Estimated by a model fitted to DFT

{"formula": "anatase TiO2", "case": "nearest-neighbor pair of an extra, interstitial iron atom and a fluorine atom occupying an oxygen site", "xc": "ML-estimated HSE06", "binding energy (Fermi level at the host's own trapped hole's level) [eV]": -0.37}
{"formula": "zircon-type ZrSiO4", "case": "Ba-on-Zr substitution paired with Si on the Zr sublattice at nearest-neighbour distance", "xc": "ML-estimated HSE06", "binding energy (positive if they attract) (Ba_Zr(-1) + Si_Zr(0) → Ba_Zr–Si_Zr(-1)) [eV]": 1.09}
{"formula": "Cu2O", "sg": "Pn-3m", "case": "nearest-neighbour pair of the Cl_O substitutional defect and the Cl-on-O substitution", "xc": "ML-HSE06", "binding energy (positive if they attract) (Cl_O(+1) + Cl_O(+1) → Cl_O–Cl_O(+2)) [eV]": -0.41}
{"formula": "crystalline InGaZnO4, with Ga and Zn ordered in rows", "case": "complex of lithium substituting for zinc and phosphorus in place of one oxygen atom", "xc": "ML-estimated HSE06", "energy released by the reaction Li_Zn(-1) + P_O(-1) → Li_Zn–P_O(-2) [eV]": -0.56}
{"formula": "β-Ga2O3", "case": "complex of substitutional Zn on the Ga sublattice and a N atom at an interstitial site", "xc": "ML-predicted HSE06", "binding energy (positive if they attract) (Zn_Ga(0) + N_i(+2) → Zn_Ga–N_i(+2)) [eV]": 0.8}
{"formula": "m-ZrO2", "case": "Ca on Zr's site next to Hf on Zr's site", "xc": "ML-predicted HSE06", "charge-conserving binding energy for Ca_Zr(-2) + Hf_Zr(0) → Ca_Zr–Hf_Zr(-2) [eV]": 0.02}
{"formula": "zinc-blende BN", "case": "Li on B's site next to a vacancy of N", "xc": "surrogate HSE06", "energy released by the reaction Li_B(0) + v_N(+1) → Li_B–v_N(+1) [eV]": 4.09}
{"formula": "monoclinic HfO2", "case": "Mn replacing a Hf atom paired with interstitial N", "xc": "estimated HSE06", "binding energy of the pair in charge state -1 [eV]": 1.2}
{"formula": "CuAu-I ordered InGaAs2", "case": "Mn_Ga substitution next to a vacancy on the As site, an ordered alloy", "xc": "ML-estimated HSE06", "binding energy (positive if they attract) (Fermi level at the valence band's top) [eV]": 0.55}
{"formula": "diamond", "case": "N_i interstitial paired with a Ni_i interstitial", "xc": "ML-estimated HSE06", "pair binding energy at total charge 0 [eV]": 2.44}
{"formula": "diamond cubic Si", "sg": "Fd-3m", "case": "Pd_Si-Cu_i complex", "xc": "ML-estimated HSE06", "energy released by the reaction Pd_Si(-1) + Cu_i(0) → Pd_Si–Cu_i(-1) [eV]": 1.05}
{"formula": "4H-SiC", "case": "In on the C sublattice and a single P atom replacing Si on neighbouring sites", "xc": "ML-estimated HSE06", "binding energy with pair and constituents neutral [eV]": 2.94}
{"formula": "fluorite CaF2", "case": "W-on-Ca substitution and a single F vacancy side by side", "xc": "ML-predicted HSE06", "binding energy (positive if they attract) (W_Ca(0) + v_F(0) → W_Ca–v_F(0)) [eV]": 1.17}
{"formula": "rhombohedral LaAlO3", "case": "titanium replacing an aluminum atom next to a copper atom at an interstitial site", "xc": "ML-estimated HSE06", "charge-conserving binding energy for Ti_Al(+1) + Cu_i(+3) → Ti_Al–Cu_i(+4) [eV]": -0.35}
{"formula": "orthorhombic Si2N2O", "case": "S on N's site next to interstitial H", "xc": "ML-predicted HSE06", "reaction energy gain for S_N(+1) + H_i(-1) → S_N–H_i(0) [eV]": 1.75}
{"formula": "α-Al2O3", "case": "one Cu atom in an interstitial position and a single Ta atom replacing Al side by side", "xc": "ML-estimated HSE06", "binding energy of the complex formed via Ta_Al(-2) + Cu_i(-1) → Ta_Al–Cu_i(-3) [eV]": 1.61}
{"formula": "zinc-blende InP", "case": "C_In-Se_P complex", "xc": "surrogate HSE06", "binding energy of the pair in charge state 0 [eV]": 1.1}
{"formula": "wurtzite GaN", "sg": "P63mc", "case": "V_N-V_N pair", "xc": "ML-HSE06", "binding energy (positive if they attract) (v_N(0) + v_N(0) → v_N–v_N(0)) [eV]": 1.07}
{"formula": "wurtzite AlN", "sg": "P63mc", "case": "O on N's site next to interstitial vanadium (V, which isn't a vacancy)", "xc": "surrogate HSE", "association energy for neutral defects (energy cost of separating the pair) [eV]": 1.48}
{"formula": "α-SnO", "case": "nearest-neighbour configuration of one Ge atom in place of a host Sn atom and Be substituting for Sn", "xc": "ML-predicted HSE06", "binding energy (positive if they attract) (Be_Sn(-1) + Ge_Sn(0) → Be_Sn–Ge_Sn(-1)) [eV]": 0.01}
{"formula": "zinc-blende GaAs", "sg": "F-43m", "case": "Cl_As substitution next to a Ge_Ga substitution", "xc": "surrogate HSE06", "binding energy (positive if they attract) (Cl_As(0) + Ge_Ga(+1) + 2 e⁻ → Cl_As–Ge_Ga(-1)) [eV]": 0.66}
{"formula": "HfZrO4", "sg": "Pc", "case": "Br_O-C_O pair, an ordered alloy", "xc": "ML-estimated HSE06", "fixed-charge binding energy for Br_O(+1) + C_O(+4) → Br_O–C_O(+5) [eV]": -0.16}
{"formula": "α-quartz SiO2", "case": "interstitial Cr next to interstitial K", "xc": "surrogate HSE06", "binding energy of the complex formed via Cr_i(0) + K_i(+1) → Cr_i–K_i(+1) [eV]": 0.5}
{"formula": "alpha-Ge", "case": "complex of substitutional Si on the Ge sublattice and a N_i interstitial", "xc": "ML-predicted HSE06", "energy released by the reaction Si_Ge(0) + N_i(-1) → Si_Ge–N_i(-1) [eV]": 0.54}